Output of a DFT surrogate for materials that may not exist

Task: estimate the ML-r2SCAN+U result for Ca2V2O7 (calcium pyrovanadate) in #12.
Answer: m_e* 4.6 m0

Task: estimate the ML-r2SCAN+rVV10 result for CuBi5S8 in #216.
Answer: m_e* 0.45 m0

Q: What does ML-DFT-r2SCAN give for PbSiO3 (lead(II) metasilicate) in #55?
A: The m_e* is 0.59 m0.

Task: estimate the ML-DFT-r2SCAN result for K4BiPu3S8 in R-3m.
Answer: m_e* 18.5 m0

Q: What does ML-r2SCAN+rVV10 give for B14H10N2Se in C2/c?
A: The m_e* is 3.6 m0.

Task: estimate the ML-r2SCAN+rVV10 result for TlI (thallium monoiodide) in #221.
Answer: m_e* 0.252 m0

Task: estimate the ML-DFT-r2SCAN result for KCuCO3F in #26.
Answer: m_e* 5.3 m0

Task: estimate the ML-r2SCAN+rVV10 result for NHTe2O4F2 in P21.
Answer: m_e* 1.68 m0

Q: What does ML-r2SCAN+rVV10 give for K2VSbSe2S3 in Ama2?
A: The m_e* is 3.9 m0.

Q: What does ML-r2SCAN+rVV10 give for C10Mn8N6O4Tl2 in #14?
A: The m_e* is 2.74 m0.

Task: estimate the ML-r2SCAN+rVV10, without spin-orbit coupling, over all directions result for GaAlS3 in #185.
Answer: m_e* 0.48 m0

Task: estimate the ML-DFT-r2SCAN result for UAl2O6 in #12.
Answer: m_e* 12.4 m0

Q: What does ML-DFT-r2SCAN give for Pd5GaHf2LiF22 in #14?
A: The m_e* is 25.5 m0.

Q: What does ML-DFT-r2SCAN give for W4ThLi2Na2O16 in #4?
A: The m_e* is 5.8 m0.

Q: What does ML-r2SCAN+rVV10 give for NiHf2O6 in #12?
A: The m_e* is 1.18 m0.

Task: estimate the ML-r2SCAN+U result for Mn(BF4)2 (manganese tetrafluoroborate) in #12.
Answer: m_e* 3.9 m0